Estimates, from a fitted model

Table. ML-estimated band gap [electron-volts].
Y₄Ga₀.₈₉In₀.₁₁SbS₉ = 2.10
AgNi₂I₄ = 1.19
SnTe₆Ga₂Pb = 0.62
RbLi₀.₉₄Ca₀.₀₆Zn₂O₃ = 3.45
BP₃Pb₃O₁₂ = 4.69
B₁.₄Fe₀.₆O₃ = 2.89
HgYbCsS₃ = 2.46
BaNd2NiTe5 = 0.45
Cs4SnCl6 = 4.10
Cd₀.₉₇₁₆Zn₀.₀₂₈₄Se = 1.75
CuBi(ZrTe3)2 = 0.25
MnTiSrS₅ = 1.13
HfCuAsS2 = 1.09
Rh0.402Ga0.268S2 = 1.67
Nb₂Rb₄S₁₁ = 2.29
LiMg₀.₂Zn₀.₈P = 2.03